# Output of a DFT surrogate for possibly hypothetical materials

We ran ML-DFT (r2SCAN) on a (118)-oriented Ta₃Rh surface (space group #67) and found that its WF is 4.34 eV.

We ran ML-r2SCAN+rVV10 on glassy Te-Ag (49 at.% Ag, balance Te) (remark: a learned potential made the glass) and found that its modulus of elasticity is 34.4 GPa.

We ran ML-DFT (r2SCAN) on a La₃Sn₇/Ga₂AsP(110) stack and found that its areal energy density of the interface is 0.21 J m⁻².

When glassy B-W-Co-Ti (29 at.% W, 7 at.% Co and 4 at.% Ti, balance B) is calculated with ML-DFT (r2SCAN) (remark: a learned potential made the glass), the density ρ is 11.21 g cm⁻³.

When interstitial H in Li4TaNb3O12 (space group R3) is calculated with ML-hybrid DFT (HSE06) (remark: further charges may be stable), the transition level ε(0/−) measured from the VBM is 4.64 eV.

We ran ML-r2SCAN with HSE06 band edges on a TaRh₃/zinc telluride (110) stack (remark: this method failed a lab check) and found that its electron barrier height is 1.09 eV.

We ran ML-hybrid DFT (HSE06) on Cs12VPN30O8 (space group P2/c) and found that its estimated band gap E_g is 3.07 eV.

We ran ML-r2SCAN+rVV10 on monolayer MoSi₂N₄ contacted by Td-MoTe₂ and found that its unrelaxed separation energy per unit area is 0.27 J m⁻².

When the (20-1) surface of Gd2GeO5 (space group C2/c) (from the bulk band edges) is calculated with ML-DFT (r2SCAN), the ionization energy is 6.65 eV.

When MgZnSeTe (space group R3m) is calculated with ML-DFT (r2SCAN), the κ_L (avg., isotopically pure, 300 K, r2SCAN-BTE) is 14.8 W/m-K.

We ran ML-r2SCAN+rVV10 with HSE06 band edges on titanium aluminum carbide 312 (0001) on top of CuBSe₂(101) (remark: this method failed a lab check) and found that its electron barrier height is 1.42 eV.

We ran ML-hybrid DFT (HSE06) on cerium substituting for gadolinium in Gd₂Sc₂Sn₃O₁₂ (space group #227) (remark: further charges may be stable) and found that its transition level ε(+/0) measured from the VBM is 2.56 eV.